{"formula": "MnTa2S4", "sg": "C2/m", "xc": "ML-DFT-r2SCAN", "bulk modulus [GPa]": 93}
{"formula": "YZnInTe3 (001) surface", "sg": "Pnma", "case": "from the bulk band edges", "xc": "ML-DFT-r2SCAN", "ionisation energy [eV]": 4.52}
{"formula": "Au (111)/Nb2Se (100) interface", "xc": "ML-r2SCAN+rVV10", "remark": "this method failed a lab check", "ideal work of separation (W_sep) [J/m²]": 1.81}
{"formula": "non-crystalline (La2O3)0.504(SiO2)0.496", "xc": "ML-DFT-r2SCAN", "remark": "a learned potential made the glass", "formation energy per atom [eV atom⁻¹]": -3.47}
{"formula": "Cu (001)/SrMoO4 (001) (scheelite structure)", "xc": "ML-r2SCAN+rVV10", "remark": "this method failed a lab check", "separation work [J/m²]": 0.70}
{"formula": "Hf3Ir/a-HfSiO4", "xc": "ML-DFT-r2SCAN", "remark": "a learned potential made the glass; this method failed a lab check", "EWF [eV]": 3.90}
{"formula": "BaNi2Al2", "sg": "P21/c", "xc": "ML-DFT-r2SCAN", "unscreened plasma frequency [eV]": 2.47}
{"formula": "Ag3PO4 (100) contacted by ScPt3 (100)", "xc": "ML-r2SCAN+rVV10 with HSE06 band edges", "remark": "this method failed a lab check", "n-type barrier height [eV]": 0.20}
{"formula": "Sr3V2W3O17", "sg": "P-1", "xc": "ML-DFT-r2SCAN", "remark": "without LO-TO splitting", "highest-frequency Γ mode without LO–TO splitting [cm-1]": 980}
{"formula": "La2O2Te (102)/GdNbO4 (010) interface", "xc": "ML-r2SCAN+rVV10", "remark": "this method failed a lab check", "ideal work of separation (W_sep) [J/m²]": 0.78}
{"formula": "Nb2Zn3Se8", "sg": "Pbam", "case": "N incorporated on the Se sublattice (N_Se)", "xc": "ML-r2SCAN with HSE06 band edges", "remark": "further charges may be stable", "(0/-) defect level above the top of the valence band [eV]": 0.17}
{"formula": "SrAg2O4", "sg": "I41/a", "xc": "ML-DFT-r2SCAN", "ΔHf [eV atom⁻¹]": -1.12}